Surrogate-model predictions

{"compound": "monoclinic HfO2", "space_group": "P21/c", "system": "Sn on Hf's site next to interstitial Cr", "method": "ML-estimated HSE06", "remark": "shallow levels aren't counted", "transition level ε(-1/-2) measured down from the CBM [eV]": 1.2}
{"compound": "wurtzite AlN", "space_group": "P63mc, no. 186", "system": "complex formed by a Si-on-Al substitution and an I-on-N substitution", "method": "ML-HSE06", "remark": "shallow levels aren't counted", "transition level ε(+3/+1) measured down from the CBM [eV]": 2.24}
{"compound": "cubic Y2O3", "space_group": "Ia-3", "system": "C on O's site next to F on O's site", "method": "ML-estimated HSE06", "remark": "shallow levels aren't counted", "transition level ε(+5/+3) measured down from the CBM [eV]": 3.23}